Estimated by a model fitted to DFT

| Formula | Functional | Remark | Work of separation [J/m²] |
|---|---|---|---|
| Hf (0001)/BaO-terminated BaTiO3 (001) | ML-r2SCAN+rVV10 | this method failed a lab check: a work of adhesion's change between two substrates | 1.4 |